Estimates, from a fitted model

Columns: ML-estimated band gap [eV]; ML-estimated formation enthalpy [eV per atom]; ML-estimated shear modulus [GPa]
NaIn0.97Sb0.03S2 | 2.68 -1.06 28.1
AgZn2GaSe0.8S3.2 | 2.57 -0.80 26.9
Mg0.7W2.3O4 | 0.65 -1.94 81
Sr13CdSiI18O7 | 4.02 -2.24 11.7
Zn0.37GeMn0.63N2 | 2.60 -0.40 80
Hg4SSe2O | 0.75 -0.29 14.9
SrSnN2 | 1.83 -0.57 79
Cd3Te2Mo0.92W0.08O10 | 3.78 -1.49 23.3